Neural-network predictions for materials that may not exist.

With ML-r2SCAN+rVV10 with HSE06 band edges, we obtain for tetragonal SrHCl(001) contacted by tetragonal Zr5Te4(110) (remark: this method failed a lab check) a Schottky barrier height for electrons of 1.34 eV.
With ML-r2SCAN+rVV10 with HSE06 band edges, we obtain for K vacancy in K2SnS3 (space group P-1) (remark: further charges may be stable) a (0/−) thermodynamic transition level above the valence band edge of 1.11 eV.
Calculations on Zn2Hg5CaS8 (space group P-42m) with ML-r2SCAN+rVV10 yield a Tr(κL)/3 of the isotopically pure material at 300 K (BTE, r2SCAN functional) of 0.55 W/(m K).
With ML-HSE06 with spin–orbit coupling, we obtain for the ZnxCd1−xSe (x = 0.6875)/CdSe heterojunction, pseudomorphic on Zn0.75Cd0.25Se(001) (remark: this method failed a lab check) a conduction-band edge of CdSe above that of Zn0.6875Cd0.3125Se of -0.50 eV.
With ML-r²SCAN, we obtain for the CuMoTi2(311) surface (space group Fm-3m) a surface energy γ of 2.31 J m⁻².
Calculations on RbSbO3 (space group P6322) with ML-r2SCAN+rVV10 yield an electron effective mass m* of 0.42 m0.
Calculations on Pd3Ni7 (space group C2/m) with ML-r²SCAN yield a ΔHf of 0.05 eV/atom.
With ML-r2SCAN+rVV10, we obtain for a-(HfO2)0.677(ZrO2)0.204(Ta2O5)0.075(SiO2)0.043 (remark: a learned potential made the glass) a mass density (ρ) of 8.27 g/cm^3.
With ML-r²SCAN, we obtain for Y and In on each other's sites in InY7N8 (space group Cm) (charge: 0) a total energy change on exchanging the positions of two nearby atoms of 0.08 eV.
With ML-r²SCAN, we obtain for SiGe2 (space group R-3m) a predicted VBM–CBM gap of 0.40 eV.
With ML-r2SCAN+rVV10 with HSE06 band edges, we obtain for 1L WSi2N4 on an AuIn2(111) electrode (remark: this method failed a lab check) a Schottky barrier height for electrons of 0.87 eV.
Calculations on neutral V_S in AuS (space group Imma) (S-rich growth conditions) with ML-r²SCAN yield an energy of formation of 1.52 eV.